Estimated by a model fitted to DFT

monoclinic HfO2, Mg_Hf-As_Hf by ML-estimated HSE06 hybrid DFT -> binding energy E_b for As_Hf^-3 + Mg_Hf^-2 ⇌ (As_Hf-Mg_Hf)^-5 (energy released on pairing) -0.9 eV
CuAu-I ordered In0.5Ga0.5As, V_As-Sn_Ga, modeled as an ordered alloy by ML-predicted HSE06 hybrid DFT -> binding energy E_b for Sn_Ga^+1 + V_As^+1 ⇌ (Sn_Ga-V_As)^+2 (energy released on pairing) 0.27 eV
ZnSe in F-43m, Ge migration by the interstitial mechanism, zinc-blende, charge +4 by ML-r2SCAN meta-GGA -> migration barrier 1.62 eV
α-Al2O3 in R-3c, Zr_Al-Ag_Al by ML-estimated HSE06 hybrid DFT -> binding energy E_b for Ag_Al^-1 + Zr_Al^+1 ⇌ (Ag_Al-Zr_Al)^0 (energy released on pairing) 0.83 eV
wurtzite AlN in P63mc, Te on N's site next to Ti on Al's site by estimated HSE06 hybrid DFT (remark: shallow levels aren't counted) -> charge-state transition level (0/−1) referenced to the VBM 5.51 eV
monoclinic ZrO2 in P21/c, Sc on Zr's site next to interstitial Cu by ML-HSE06 hybrid DFT -> binding energy E_b for n-type limit, E_F = E_c (energy released on pairing) 0.09 eV
bixbyite In2O3 in Ia-3, Zn on In's site next to interstitial Li by ML-HSE06 hybrid DFT -> binding energy E_b for Zn_In^-1 + Li_i^+1 ⇌ (Zn_In-Li_i)^0 (energy released on pairing) 0.78 eV
SiC in P63mc, Ca_i migration, 4H, q = +2 by ML-HSE06 hybrid DFT -> migration barrier 2.46 eV